Estimated by a model fitted to DFT

## CdTe, C hopping between interstitial positions, q = +4
estimated r²SCAN results
migration barrier: 1.2 eV